Estimates from a network trained on simulations (not first-principles results).

## Cs2SrNpS4 [P2/m]
ML-hybrid DFT (HSE06) results
estimated minimum direct band gap: 2.42 eV

## TiLiKF₆ [P312, no. 149]
ML-r2SCAN+rVV10 results
estimated minimum direct band gap: 5.64 eV

## Al₂Cu₃Po₈H₁₂AuC₁₂ [P1, no. 1]
ML-hybrid DFT (HSE06) results
estimated minimum direct band gap: 1.09 eV

## PtSn7O16 [C2/c]
ML-hybrid DFT (HSE06) results
estimated minimum direct band gap: 2.50 eV

## CuGa₂O₅ [C2/c, no. 15]
ML-r2SCAN+U results
estimated minimum direct band gap: 0.64 eV

## Al₉Y₂Ge₂P₁₁ [I4₁/a, no. 88]
ML-hybrid DFT (HSE06) results
estimated minimum direct band gap: 1.27 eV

## BeK₂SiS₄ [C2, no. 5]
ML-r2SCAN+rVV10 results
estimated minimum direct band gap: 3.83 eV

## C₁₀H₁₁ClN₃O₄P [P1̄, no. 2]
ML-r2SCAN+rVV10 results
estimated minimum direct band gap: 2.84 eV

## olivine-type CdLiAsO₄
ML-DFT (r2SCAN) results
estimated minimum direct band gap: 3.18 eV

## FeRh2O4 [I41/amd]
ML-DFT (r2SCAN) results
estimated minimum direct band gap: 0.61 eV

## SnGa₂Tl₆As₆P₁₈ [P2₁, no. 4]
ML-hybrid DFT (HSE06) results
estimated minimum direct band gap: 1.59 eV

## ZrCeSrBaO₆ [Cmcm, no. 63]
ML-hybrid DFT (HSE06) results
estimated minimum direct band gap: 4.26 eV